Estimates, from a fitted model

For each compound: ML-estimated band gap [eV]; ML-estimated room-temperature thermal conductivity [W/(m K)]; ML-estimated formation enthalpy [eV/atom]
KPSO2 4.62 2.0 -2.0
CdAl2Se0.8S3.2 3.63 2.0 -1.2
InAg0.94Cu0.06Se2 1.26 0.9 -0.47
Pb0.9Mn0.1Te0.5Se0.35S0.15 0.46 0.60 -0.45
SnAs2Se4.8Te1.2 1.05 0.74 -0.19
trigonal K1.95Ba0.05PdC2 (P-3m1) 2.61 2.9 -0.05
HfTl2Te0.18Se2.82 0.84 0.47 -0.9
CsPrZnSe2.85S0.15 2.47 0.71 -1.6